Machine-learning estimates, not calculations

| compound | functional | remark | work of separation [J/m²] |
|---|---|---|---|
| monoclinic Pt5Se4 (001) deposited on monoclinic HfSe3 (001) | estimated r2SCAN+rVV10 | this method failed a lab check: work of separation | 0.6 |
| tetragonal HfH2 (101) deposited on hexagonal MoN (11-20) | estimated r2SCAN+rVV10 | - | 3.54 |
| δ-NbN (100) deposited on monoclinic LaTaO4 (100) | estimated r2SCAN+rVV10 | this method failed a lab check: work of separation | 1.1 |
| P42/mnm SnO2(110) on C2/m Lu2Si2O7(010) | estimated r2SCAN+rVV10 | - | 1.2 |